Compound	Symmetry	System	Functional	Remark	Result
melt-quenched amorphous Al2O3-SiO2-TiO2 (33.3 mol% Al2O3 and 12 mol% TiO2, balance SiO2)	-	-	an ML model of a learned potential	-	volumetric mass density 2.6 g/cm3
Ca9In2Ga4IrRh2	P-3m1	neutral missing Ga atom (VGa), Ga-rich	ML-r2SCAN	-	E_f 1.7 eV
MoPB2	Amm2	-	ML-PBEsol	-	resistivity ρ at 300 K 14 μΩ cm
SrV2O6	Pnma	-	ML-r2SCAN	-	average linear thermal expansion coefficient at 300 K 12 ppm/K
Ru(0001) deposited on rock salt-structured NaF(001)	-	-	ML-r2SCAN+rVV10 with HSE06 band edges	-	E_c − E_F at the interface 4.3 eV
YGa3Te2S4N8	C2/m	-	ML-r2SCAN+rVV10	-	CBM effective mass 0.6 m0
melt-quenched amorphous ZnO-In2O3-SiO2 (25 mol% In2O3 and 13.7 mol% SiO2, balance ZnO)	-	-	ML-r2SCAN+rVV10	a learned potential made the glass	volumetric mass density 5.8 g/cm3
Sr8ZrTa7Cu16As24	P4/mmm	-	ML-r2SCAN	-	ΔE_f -0.6 eV/atom
TiMnZnNi2SnS8	Imma	-	ML-r2SCAN	-	ΔE_f -0.8 eV/atom
tetragonal V3B2(100) deposited on B1 LiH(100)	-	-	ML-r2SCAN+rVV10	this method failed a lab check	interfacial work of separation 2.0 J/m²
amorphous La68Sc24Mg8 oxide	-	-	ML-r2SCAN	a learned potential made the glass	low-frequency dielectric constant 25
Cr2Au2C	P-3m1	(01-13) surface	ML-r2SCAN	-	electron work function 4.6 eV
Cd0.3125Mg0.6875S/In0.0625Al0.4375Ga0.5As0.8125P0.1875 interface (substrate: Ge(110))	-	-	ML-HSE06 with spin–orbit coupling	this method failed a lab check	valence band offset ΔE_v (positive if lower in In0.0625Al0.4375Ga0.5As0.8125P0.1875) -2.0 eV
V2MoRe	P4/mmm	-	ML-r2SCAN	-	ΔE_f -0.3 eV/atom
Ba0.8Nd0.2O1.1/Si gate stack	-	-	ML-r2SCAN with hybrid band edges	a learned potential made the glass; this method failed a lab check; 4f levels left out	ΔE_c (barrier for electrons) 0.9 eV
CdZn3Te4	P-43m	neutral missing Cd atom (VCd), Cd-rich	ML-r2SCAN	-	E_f 2.5 eV
SrSnO3/Ba0.5Pb0.5Hf0.75Sn0.25O3 on LaScO3(001)	-	-	an ML model of a dielectric-dependent hybrid with spin–orbit coupling	this method failed a lab check	valence band offset ΔE_v (positive if lower in Ba0.5Pb0.5Hf0.75Sn0.25O3) -0.9 eV
LiSi2N3	Cmc2_1	Li-site Pr (PrLi)	ML-r2SCAN with HSE06 band edges	further charges may be stable; 4f levels left out	trap level E_t − E_v (0/−) 5.4 eV
RaTb2Se4	Pnma	(001) surface	ML-r2SCAN	-	surface formation energy 0.6 J/m²
CaMg(TeO4)2	R-3	(10-14) surface plane	ML-r2SCAN+U	-	surface formation energy 0.7 J/m²
NaTaN2	P2/c	(100) surface	ML-r2SCAN	-	ionization potential 2.4 eV
LuPbTaO6	P2_1/c	-	ML-HSE06	-	static relative permittivity 24
Ag2BeGeSe4	I-4	(102) surface plane	an ML model of the study of adsorption in HSE06 (starting from r2SCAN+rVV10's structures)	-	sulfur adsorption energy calculated with the HSE06 hybrid functional 0.3 eV
SrAl2Se4	P2_1/c	-	ML-r2SCANh	-	static relative permittivity 11